We used a machine-learned model to estimate what the named method would give for every value below; these are not calculations or measurements. Some random noise has been added.

Turning to the vacancy-dopant cluster C3V in diamond cubic Si (Fd-3m) (remark: all defects neutral), the surrogate HSE06 hybrid DFT overall binding energy amounts to about 1.0 eV.
The film-substrate work of separation (including relaxation, with the impurity remaining on the surface where it is more stable) obtained with surrogate r2SCAN meta-GGA for the W(110)/PtSi(111) boundary decorated with an amount of S equivalent to 1/2 ML (remark: not checked against measurements) is 0.73 J/m².
Note that the surrogate HSE06 hybrid DFT incremental binding energy (separate cluster and interstitial minus the combined complex, all neutral) for the defect in diamond cubic Si made by adding a single Ni interstitial to a vacant site bordered by two Sn in substitutional positions is about 2.7 eV.
The table lists the surrogate HSE06 hybrid DFT binding energy of the added interstitial for diamond cubic silicon (Fd-3m) containing interstitial Fe attached to the Ga4V complex (remark: all defects neutral) as 1.9 eV.
With exchange and correlation described by surrogate r2SCAN meta-GGA, the energy of segregation (dopant at the optimal interface site minus dopant in the semiconductor) for P occupying one Si site at the boundary between Si(111) and a film of HfRh (relaxed from COD 1522742) (remark: an idealized interface) is -0.95 eV.
Evaluating the pair binding energy for neutral defects (positive if bound) for a pair made of a vacant titanium site and tantalum substituting for titanium in anatase titanium dioxide with surrogate HSE06 hybrid DFT gives 3.08 eV.
The surrogate r2SCAN meta-GGA result for the relaxed separation work (lower of the values for leaving the impurity on the film or on the substrate) of Zn(0001) on corundum-structured Al2O3(0001) with N at an areal density of 11.5 nm^-2 where the two meet (remark: not checked against measurements) is 1.1 J/m².
As for Fe at an interstitial site trapped by the In2V cluster in Ge (germanium), the attachment energy (one extra neutral interstitial joining a neutral cluster, positive if bound) with surrogate HSE06 hybrid DFT comes out at about 1.9 eV.
If surrogate r2SCAN meta-GGA is used for the Cl interstitial at the interface of Pb on Si(111) (remark: an idealized interface), the resulting best-site segregation energy is -4.57 eV.
With surrogate HSE06 hybrid DFT, the complex binding energy (neutral defects, positive = bound) for the Cr_{i}-Zr_{i} associate in diamond cubic silicon is 1.0 eV.
What does surrogate r2SCAN meta-GGA give for the segregation energy (dopant energy at the best interface site minus that inside the semiconductor) of the Zr interstitial at an interface site in the PtSn2/Si(001) stack (remark: an idealized interface)? -2.1 eV.
The binding energy E_b (positive if bound) for neutral defects obtained with surrogate HSE06 hybrid DFT for a Re(Si)-Ni(i) pair in 4H-silicon carbide is 2.85 eV.
Within the surrogate HSE06 hybrid DFT approximation, the binding energy for neutral defects (positive = bound) for Fe on Ge's site next to Se on Si's site in zinc-blende SiGe (F-43m, an ordered alloy) takes the value 2.11 eV.
The surrogate r2SCAN+rVV10 functional places the relaxed interfacial work of separation for Ag(001) bonded to MgF2(100) with 8.3e14 atoms/cm² of Al in between (remark: this method failed a lab check: a work of adhesion's change between two substrates) at 0.40 J/m².
Surrogate HSE06 hybrid DFT | an extra Cl atom between lattice sites attached to a single Bi3V defect in diamond cubic silicon (#227) | trapping energy (energy released when the neutral cluster binds one more neutral interstitial) | 2.3 eV
The surrogate HSE06 hybrid DFT data give the complex binding energy (neutral pair from neutral constituents, isolated defects minus complex) for interstitial Al next to interstitial H in 2H-WSe2 (P63/mmc) as 0.6 eV.
For the E_bind (neutral defects, isolated defects minus complex) for the C_{i}-Fe_{i} complex in GaSb, the surrogate HSE06 hybrid DFT value is 2.8 eV.
